# Neural-network predictions for known or invented materials

Calculations on CaGe2P3Ir4 in Cmcm with ML-r²SCAN yield an estimated band gap with spin-orbit coupling of 0.00 eV. Calculations on OsSeSCl3 in C2/c with ML-HSE yield an estimated band gap with spin-orbit coupling of 1.81 eV. With ML-HSE, we obtain for Y2PdCS3 in P1 an estimated band gap with spin-orbit coupling of 0.82 eV. Calculations on Y4Ni3Sn4 in R3 with ML-r²SCAN yield an estimated band gap with spin-orbit coupling of 0.00 eV.